Surrogate-model predictions

crystal & symmetry & system & theory & result \\
\hline
baddeleyite (zirconium oxide) & - & Co interstitial complexed with a Cl atom occupying an O lattice site & surrogate HSE06 & pair binding energy (Cl_O^{+} + Co_i^{3+} -> (Cl_O–Co_i)^{4+}, > 0 is attractive) -0.31 eV \\
HfO2 & Pca21 & Sc on Hf's site next to W on Hf's site & surrogate HSE06 & pair binding energy (Sc_Hf^{-} + W_Hf^{4-} -> (Sc_Hf–W_Hf)^{5-}, > 0 is attractive) -0.41 eV \\